OsO2 on O-terminated diamond(001) by ML-r²SCAN -> areal energy density of the interface -2.2 J/m^2
PtSi/GaN(000-1) interface by ML-r²SCAN -> areal energy density of the interface 1.1 J/m^2
NbRh/GaN(10-10) interface by ML-r²SCAN -> areal energy density of the interface 1.1 J/m^2
YCu5/CdS(0001) interface by ML-r²SCAN -> areal energy density of the interface -0.9 J/m^2
VNi2Ga on Ga2AsP(001) by ML-r²SCAN -> areal energy density of the interface 0.7 J/m^2
HfH2/AlGaSb2(001) interface by ML-r²SCAN -> areal energy density of the interface 1.0 J/m^2
Pd2Ga/InGaAs2(110) interface by ML-r²SCAN -> areal energy density of the interface 0.7 J/m^2
Yb3Si5/BP(110) interface by ML-r²SCAN -> areal energy density of the interface 1.1 J/m^2
Zn on ZnO(10-10) by ML-r²SCAN -> areal energy density of the interface 0.8 J/m^2
Pt3Pb/CdTe(001) interface by ML-r²SCAN -> areal energy density of the interface 0.2 J/m^2
Zr3Ga2/GaP(001) interface by ML-r²SCAN -> areal energy density of the interface -0.3 J/m^2
NiGa/AlN(10-10) interface by ML-r²SCAN -> areal energy density of the interface 2.0 J/m^2
ScAs/Si(001) interface, with Ag segregation by ML-r²SCAN -> areal energy density of the interface 1.3 J/m^2
Zr6FeAl2/CdZnTe2(110) interface by ML-r²SCAN -> areal energy density of the interface 0.2 J/m^2
ScSe on 3C-SiC(001) by ML-r²SCAN -> areal energy density of the interface 1.6 J/m^2
VFe on Ge(110) by ML-r²SCAN -> areal energy density of the interface 1.6 J/m^2